LaMn2Ge2 (I4/mmm, tetragonal)
functional: ML-r2SCAN
shear modulus G: 54 GPa

amorphous In52Al32Ga11Zn5 oxide
functional: ML-r2SCAN
remark: a learned potential made the glass
static relative permittivity: 13

(20-1)-oriented Sr2ScIrO6 surface (C2/m, monoclinic)
functional: ML-r2SCAN
work function: 2.7 eV

Pb(001) on Mo-terminated tungsten carbide-structured MoC(0001)
functional: ML-r2SCAN+rVV10
remark: this method failed a lab check
separation work: 2.3 J/m²